ML estimates for possibly hypothetical materials

With ML-r2SCAN with HSE06's shift, we obtain for glassy Hf₀.₇B₀.₂₇Si₀.₀₃O₁.₈₆ (remark: a learned potential made the glass; this method failed a lab check) a predicted Tauc optical gap of 5.69 eV.

Calculations on R3m Sb2TeSe2(0001) on Fddd RuGa2(010) with ML-r2SCAN+rVV10 (remark: this method failed a lab check) yield an ideal work of separation (W_sep) of 0.99 J/m2.